Learned estimates of DFT results for possibly hypothetical materials:

crystal & method & remark & Schottky barrier to the conduction band [eV] \\
\hline
LaSn3 on Cd2SeTe(110) & ML-r²SCAN with HSE06 band edges & this method failed a lab check & -0.22 \\